# Machine-learning estimates for materials that may not exist (not simulated directly)

Nb2Zn3Ge5 (Ibam) was studied in ML-DFT (r2SCAN), where its reflectance at the dip minimum equals 53 %.

CaAgHg (P-62m) was studied in ML-DFT (r2SCAN), where its reflectance at the dip minimum equals 65 %.

Within ML-r2SCAN+U, TiSbTe4 (C2/m) is found to have a reflectance at the dip minimum of 40 %.

Within ML-DFT (r2SCAN), Zr2NbIn (P4/mmm) is found to have a reflectance at the dip minimum of 48 %.

MnAu2 (I4/mmm) was studied in ML-DFT (r2SCAN), where its reflectance at the dip minimum equals 41 %.

GaSiBiRu4 (P2_1) was studied in ML-DFT (r2SCAN), where its reflectance at the dip minimum equals 50 %.

SrMgAl17 (R3m) was studied in ML-DFT (r2SCAN), where its reflectance at the dip minimum equals 80 %.

YPd2In (Pmmn) was studied in ML-DFT (r2SCAN), where its reflectance at the dip minimum equals 34 %.

CaLa2YCo (P4/mmm) was studied in ML-DFT (r2SCAN), where its reflectance at the dip minimum equals 51 %.

Within ML-DFT (r2SCAN), Sc2RuMg (P4/mmm) is found to have a reflectance at the dip minimum of 45 %.

Sr4Co2As2PN (Cmmm) was studied in ML-DFT (r2SCAN), where its reflectance at the dip minimum equals 30 %.

Within ML-DFT (r2SCAN), VAl5 (R-3c) is found to have a reflectance at the dip minimum of 55 %.

Within ML-DFT (r2SCAN), Hf4Mn2CuIn (R-3m) is found to have a reflectance at the dip minimum of 46 %.

Within ML-DFT (r2SCAN), Zr3Ta2NbPd6Pt12 (Amm2) is found to have a reflectance at the dip minimum of 54 %.

Ca2Pd3CuAs4 (R-3m) was studied in ML-DFT (r2SCAN), where its reflectance at the dip minimum equals 25 %.

Within ML-r2SCAN+rVV10, PrCuBi2Se6 (P2_1) is found to have a reflectance at the dip minimum of 33 %.

Within ML-DFT (r2SCAN), BaCa4Zn3Sn2Ge2Rh (Pm) is found to have a reflectance at the dip minimum of 45 %.

Within ML-DFT (r2SCAN), MgNi2Pd (P31m) is found to have a reflectance at the dip minimum of 53 %.

Within ML-DFT (r2SCAN), ScZrRhO (F-43m) is found to have a reflectance at the dip minimum of 37 %.

Within ML-r2SCAN+rVV10, La3YSe4 (Cmmm) is found to have a reflectance at the dip minimum of 9 %.

AlCrInCuPd2Pt2 (R3m) was studied in ML-DFT (r2SCAN), where its reflectance at the dip minimum equals 49 %.

Sc7Sb4Se3O (P4mm) was studied in ML-DFT (r2SCAN), where its reflectance at the dip minimum equals 34 %.

Sc2AsS (P-1) was studied in ML-DFT (r2SCAN), where its reflectance at the dip minimum equals 20 %.

ScHfNi (Pnma) was studied in ML-DFT (r2SCAN), where its reflectance at the dip minimum equals 44 %.

Hf2Ni3SnTe8 (R3) was studied in ML-r2SCAN+rVV10, where its reflectance at the dip minimum equals 38 %.

LaCuIn3 (I4mm) was studied in ML-DFT (r2SCAN), where its reflectance at the dip minimum equals 56 %.

Within ML-DFT (r2SCAN), Sc4Ru5In (P4/mmm) is found to have a reflectance at the dip minimum of 33 %.

Within ML-DFT (r2SCAN), MgRh5Al2 (P4/mmm) is found to have a reflectance at the dip minimum of 57 %.

Within ML-DFT (r2SCAN), La2PtYAg (P4/nmm) is found to have a reflectance at the dip minimum of 38 %.

HfMo5C6 (C2/m) was studied in ML-DFT (r2SCAN), where its reflectance at the dip minimum equals 45 %.

LaAgTiPd (P-6) was studied in ML-DFT (r2SCAN), where its reflectance at the dip minimum equals 42 %.

Mo2Cr3Al (P2_1/m) was studied in ML-DFT (r2SCAN), where its reflectance at the dip minimum equals 55 %.